Approximate values from a learned model (not simulated directly):

[ML-r2SCAN meta-GGA] Cu₆TaNbSe₈ in F4̄3m: high-frequency dielectric constant ε∞ (r2SCAN) = 6.68
[ML-r²SCAN+rVV10 with HSE06 band edges] gold(001)/barium sulfate (001) (baryte type) interface: barrier height ΦBn = 4.77 eV
[ML-r2SCAN meta-GGA] LaMnF₆ in P4₂/m: optical dielectric constant = 2.58
[ML-HSE06 hybrid DFT] SiS₂ in P2₁/c, F atom occupying a S lattice site (F_{S}) (remark: further charges may be stable): (0/-1) CTL above the VBM = 2.74 eV
[ML-r2SCAN meta-GGA] C₈H₆O₃W in P2₁/c: high-frequency dielectric constant ε∞ (r2SCAN) = 3.32
[ML-r2SCAN meta-GGA] K₂SeO₄ in Pnma: optical dielectric constant = 2.39
[ML-HSE06 hybrid DFT] Ti₂RhSb in I4̄m2: estimated bandgap = 0.00 eV
[ML-r²SCAN+rVV10] sodium(110)/TiSi-ended pentatitanium trisilicide (0001) (Mn5Si3 type) interface (remark: this method failed a lab check): ideal work of separation = 1.14 J/m²